{"formula": "MgPdF6", "sg": "Pmma", "xc": "ML-HSE", "electronic part of the relative permittivity (εel)": 2.59}
{"formula": "Rb4MnZn2Ni2F16", "sg": "Fm-3m", "xc": "ML-HSE", "electronic part of the relative permittivity (εel)": 2.47}
{"formula": "K2LiVSe4", "sg": "Fddd", "xc": "ML-HSE", "electronic part of the relative permittivity (εel)": 4.45}
{"formula": "CrPbSbO6", "sg": "P42nm", "xc": "ML-r2SCAN+U and HSE06", "electronic part of the relative permittivity (εel)": 4.82}
{"formula": "PbZnO3", "sg": "R3c", "xc": "ML-HSE", "electronic part of the relative permittivity (εel)": 5.56}
{"formula": "LaBiFe2O6", "sg": "R3", "xc": "ML-r2SCAN+U and HSE06", "electronic part of the relative permittivity (εel)": 5.96}
{"formula": "SrCd(CO3)2", "sg": "P1", "xc": "ML-HSE", "electronic part of the relative permittivity (εel)": 2.75}
{"formula": "Sr4BaSe2S3", "sg": "P2/c", "xc": "ML-r²SCAN", "optical dielectric constant calculated with r2SCAN": 4.46}
{"formula": "BeInAl2AsSe3S", "sg": "P1", "xc": "ML-r²SCAN", "optical dielectric constant calculated with r2SCAN": 6.26}
{"formula": "RaCa2Y6O12", "sg": "P-6", "xc": "ML-PBE0", "electronic part of the relative permittivity (εel)": 3.72}
{"formula": "Sr2GeTe2S2", "sg": "P21/m", "xc": "ML-HSE", "electronic part of the relative permittivity (εel)": 6.25}
{"formula": "Zr3Ti8PdO24", "sg": "P-31m", "xc": "ML-HSE06, on the structure from B3LYP", "ion-clamped dielectric constant from the HSE06 hybrid functional": 5.97}
{"formula": "lanthanum aluminate", "sg": "R-3c", "xc": "ML-HSE", "electronic part of the relative permittivity (εel)": 4.16}
{"formula": "Ba8In4Sb4Se5S15", "sg": "C2", "xc": "ML-r²SCAN", "electronic part of the relative permittivity (εel)": 6.22}
{"formula": "MgCu2Si2P2Se4", "sg": "P212121", "xc": "ML-r²SCAN", "electronic part of the relative permittivity (εel)": 7.85}
{"formula": "NaSi2O3N2H3", "sg": "P-1", "xc": "ML-r²SCAN", "electronic part of the relative permittivity (εel)": 2.53}
{"formula": "Ca4NiHg7Se12", "sg": "R3c", "xc": "ML-r²SCAN", "optical dielectric constant calculated with r2SCAN": 7.89}
{"formula": "AgHgAlSe3", "sg": "Cm", "xc": "ML-r2SCAN and r2SCAN+rVV10", "electronic part of the relative permittivity (εel)": 7.83}
{"formula": "Rb8Au2O3", "sg": "C2/m", "xc": "ML-r²SCAN", "electronic part of the relative permittivity (εel)": 3.63}
{"formula": "CuAlGeS4", "sg": "I-4", "xc": "ML-HSE06, on the structure from r2SCAN+D4", "ion-clamped dielectric constant from the HSE06 hybrid functional": 5.66}
{"formula": "barium metaniobate", "sg": "P-1", "xc": "ML-HSE", "electronic part of the relative permittivity (εel)": 3.90}
{"formula": "Ge3Se2S", "sg": "P3m1", "xc": "ML-HSE", "electronic part of the relative permittivity (εel)": 19.8}
{"formula": "Sr4MnN4", "sg": "Pnma", "xc": "ML-r²SCAN", "optical dielectric constant calculated with r2SCAN": 6.40}
{"formula": "LaCd2PN4", "sg": "I-42m", "xc": "ML-r²SCAN", "electronic part of the relative permittivity (εel)": 6.63}
{"formula": "Ba2Li2FeF12", "sg": "P-1", "xc": "ML-HSE", "electronic part of the relative permittivity (εel)": 2.91}
{"formula": "Sb2H6BaN8O4", "sg": "C2/c", "xc": "ML-HSE", "electronic part of the relative permittivity (εel)": 3.15}
{"formula": "Rb3NiF7", "sg": "C2/m", "xc": "ML-r2SCAN+U and HSE06", "electronic part of the relative permittivity (εel)": 2.30}
{"formula": "NaPa5TeO16", "sg": "Im-3m", "xc": "ML-HSE", "electronic part of the relative permittivity (εel)": 4.34}
{"formula": "Be3SiO5", "sg": "P-1", "xc": "ML-HSE", "electronic part of the relative permittivity (εel)": 2.73}
{"formula": "Si16RhC17", "sg": "P21", "xc": "ML-HSE", "electronic part of the relative permittivity (εel)": 7.11}
{"formula": "aluminum oxyhydroxide", "sg": "I4/m", "xc": "ML-HSE", "electronic part of the relative permittivity (εel)": 2.57}
{"formula": "Tl2Pb2Se3", "sg": "P21/c", "xc": "ML-r²SCAN", "optical dielectric constant calculated with r2SCAN": 13.3}